# Machine-learning estimates for possibly hypothetical materials

[ML-r2SCAN+U+rVV10] Ag2Cu3Cl8 (#11): hole mass = 3 mₑ
[ML-r²SCAN] 68.1Al2O3–16.8SiO2–15.1SrO glass (mol%) (remark: a learned potential made the glass): estimated bandgap energy with band tails included = 4.2 eV
[ML-GGA-PBEsol] Fe2Ir3AgAl6 (#164), (11-20) surface plane: surface energy σ = 2.0 J/m^2
[ML-r2SCAN with HSE06's shift] amorphous Ge42In15Se25Te18 (remark: a learned potential made the glass; this method failed a lab check): estimated Tauc gap = 0.4 eV
[ML-r2SCAN+rVV10] Bi2Te2S (Pnma): estimated E_gap = 0.8 eV
[ML-HSE] Hf2Ti22H18O17 (#9): estimated E_gap = 0.2 eV
[ML-HSE] Al2Mo3N6 (P63/mcm): estimated E_gap = 0.9 eV
[ML-r²SCAN] KTeOF3 (#86): ε_∞ = 2.5
[ML-r²SCAN] ordered SrSn0.5Ge0.5F6 (#148): ε_s = 7
[ML-r2SCAN+U] LiMo2O4 (#15), (30-1) surface plane: surface energy σ = 1.2 J/m^2
[ML-HSE] ordered BaAl2Te2.5S1.5 (#7): ε_∞ = 5.4
[ML-r²SCAN] Sn (#223), isolated Ti solute atom: solution enthalpy referenced to the pure solute element = 1.1 eV